Estimated by a model fitted to DFT

- P6422 TaSi2(10-10) on I4/mmm Mn2Au(103): ML-estimated r²SCAN+rVV10 work of separation 2.88 J/m²
- Fm-3m Fe3Si(110) on Fm-3m Co2FeAl(110): ML-estimated r²SCAN+rVV10 work of separation 5.12 J/m²